compound & symmetry & case & functional & remark & result \\
\hline
Mg3NbPt12 & P4/mmm & (111) surface & ML-r2SCAN meta-GGA & - & work function 4.74 eV \\
RbBaInAs2 & C2/m & - & ML-HSE06 hybrid DFT & - & estimated band gap 0.92 eV \\
Sc5As2Se & Pnma & - & ML-r2SCAN+rVV10 & - & shear modulus 54 GPa \\
PbHfO3/SrZrxHf1−xO3 (x = 0.75) heterojunction (substrate: PrScO3(001)) & - & - & an ML model of a dielectric-dependent hybrid + SOC & this method failed a lab check & electron barrier from the first layer into the second 1.32 eV \\
a-Hf0.81Lu0.1Ti0.09O1.95 & - & - & ML-r2SCAN+rVV10 & a learned potential made the glass & Young's modulus 145 GPa \\
V3RhN & Pm-3m & N migration by the vacancy mechanism, path: the easiest & ML-r2SCAN on a learned potential's paths & - & migration barrier 3.30 eV \\
YAP (yttrium orthoaluminate) & - & Al(i) & ML-HSE06 hybrid DFT & further charges may be stable & transition level above valence band (+1/0) 6.64 eV \\
AgS & R-3c & - & ML-HSE06 hybrid DFT & - & estimated band gap 0.00 eV \\
Al8Co2SbIrRh4 & P2_1 & - & ML-r2SCAN meta-GGA & - & estimated band gap 0.00 eV \\
Sc3ReC4 & Immm & - & ML-r2SCAN meta-GGA & - & estimated band gap 0.00 eV \\
SrMg6MnO8 & P4/mmm & (112) surface & ML-r2SCAN+U & - & ionization energy 3.42 eV \\
Rh4Zn2SnGe & P4/mmm & - & ML-HSE06 hybrid DFT & - & estimated band gap 0.00 eV \\
I4/mcm CuAl2(110) on P63mc InN(0001)B, fit 4 & - & - & ML-r2SCAN+rVV10 with HSE06 band edges & this method failed a lab check & electron barrier -0.85 eV \\
BaCuAs & P-3m1 & (11-22) face & ML-r2SCAN meta-GGA & - & work function 2.60 eV \\
crystalline NbAlN2 on amorphous HfO2 & - & - & ML-r2SCAN meta-GGA & a learned potential made the glass; this method failed a lab check & effective work function 3.92 eV \\
AlGaN2(10-10) with an YPd3 overlayer & - & - & ML-r2SCAN with HSE06 band edges & this method failed a lab check & electron barrier 1.99 eV \\